Task: estimate the ML-RPBE result for the Ir2B(30-31) surface (P6_3/mmc).
Answer: adsorption energy of CH3 calculated with the RPBE functional 0.42 eV

Task: estimate the ML-DFT (r2SCAN) result for BaNaCoN2 (C2/m).
Answer: elastic shear modulus 21.9 GPa

Task: estimate the ML-r²SCAN+rVV10 with HSE06 band edges result for a Ca(i) center in Ca3TeSe2 (Cc) (in the growth regime where the defect forms most readily) (remark: further charges may be stable).
Answer: defect formation energy at mid-gap -0.18 eV

Task: estimate the ML-r²SCAN+rVV10 result for Pnma NiGe(001) on P63/mcm Hf5Al3N(10-10) (remark: this method failed a lab check).
Answer: work of separation (WoS) 3.13 J m-2